## SrMg$_7$Zn$_8$Te$_8$Se$_8$ (P1, No. 1)
ML-HSEsol results
predicted E$_{gap}$: 2.48 eV

## Sm$_3$Si$_2$O$_6$Cl$_5$ (C2/m, No. 12)
ML-DD-r2SCANH with spin-orbit coupling results
remark: 4f levels left out
predicted E$_{gap}$: 7.90 eV

## Ag3V7O19 (P63/m)
ML-DFT-HSE06 results
predicted E$_{gap}$: 2.34 eV

## lutetium scandium oxide (R$\bar{3}$, No. 148)
ML-DFT-HSE06 results
predicted E$_{gap}$: 6.29 eV

## MgCr$_2$TiO$_6$ (P1, No. 1)
ML-DFT-HSE06 results
predicted E$_{gap}$: 3.73 eV

## NbBMo$_7$N$_4$ (R3, No. 146)
ML-DFT-HSE06 results
predicted E$_{gap}$: 0.00 eV

## In$_2$NpI$_4$O$_2$ (C2/m, No. 12)
ML-DFT-HSE06 results
predicted E$_{gap}$: 1.42 eV

## LiAg3Nb4Te12 (R3c)
ML-DD-r2SCANH with spin-orbit coupling results
predicted E$_{gap}$: 0.65 eV

## Cs$_2$HgSnSe$_4$ (P$\bar{1}$, No. 2)
ML-DFT-HSE06 results
predicted E$_{gap}$: 2.45 eV

## lead sulphite (P6$_3$, No. 173)
ML-DFT-HSE06 results
predicted E$_{gap}$: 4.63 eV

## Al$_5$Cu$_2$Te$_{10}$Au$_3$ (Ibam, No. 72)
ML-GW (G0W0 from r2SCAN) results
predicted E$_{gap}$: 1.57 eV

## Na$_2$PtTeO$_5$ (P2$_1$/m, No. 11)
ML-DFT-HSE06 results
predicted E$_{gap}$: 2.73 eV

## Sr$_4$AsCl$_5$ (C2/m, No. 12)
ML-DFT-HSE06 results
predicted E$_{gap}$: 2.57 eV

## Mg$_3$Ta$_6$Cd$_3$Te$_6$O$_{22}$ (P$\bar{3}$m1, No. 164)
ML-DD-r2SCANH with spin-orbit coupling results
predicted E$_{gap}$: 1.40 eV

## TiNbO$_4$ (Pc, No. 7)
ML-DFT-HSE06 results
predicted E$_{gap}$: 1.48 eV

## As$_{14}$H$_{11}$F$_2$N$_3$S (P$\bar{1}$, No. 2)
ML-DFT-HSE06 results
predicted E$_{gap}$: 2.44 eV

## ZnMo$_8$O$_{10}$ (Cc, No. 9)
ML-DFT-HSE06 results
predicted E$_{gap}$: 0.98 eV

## ZrPd$_9$Se$_2$ (P4/mmm, No. 123)
ML-DFT-HSE06 results
predicted E$_{gap}$: 0.00 eV

## Zn3SiO4F2 (Pnma)
ML-DFT-HSE06 results
predicted E$_{gap}$: 4.84 eV

## ZnSnC$_8$O$_8$N$_{12}$H$_{20}$Br$_4$ (P$\bar{1}$, No. 2)
an ML model of an optimally tuned hybrid with spin-orbit coupling results
predicted E$_{gap}$: 6.13 eV

## Sr$_2$CaPbSe$_4$ (P2/m, No. 10)
ML-DFT-HSE06 results
predicted E$_{gap}$: 2.75 eV

## germanium(II) bromide (Cmcm, No. 63)
ML-DFT-HSE06 results
predicted E$_{gap}$: 2.37 eV

## K$_3$OsTa$_2$O$_6$(BO$_3$)$_2$ (P3, No. 143)
ML-DFT-HSE06 results
predicted E$_{gap}$: 2.26 eV

## ordered Mg$_{0.8}$Cd$_{0.2}$S (P$\bar{1}$, No. 2)
ML-DFT-HSE06 results
predicted E$_{gap}$: 3.38 eV